Surrogate-model predictions

When interstitial S atoms with charge 0 in GaP (F-43m) (zinc-blende) is calculated with ML-predicted HSE06, the activation energy for migration is 1.09 eV.